| crystal | symmetry | system | functional | remark | trap level Et − Ev (0/+) [eV] |
|---|---|---|---|---|---|
| TbErAg2Se4 | Cmm2 | Zr on Er's site | ML-HSE06 | further charges may be stable; 4f levels left out | 1.19 |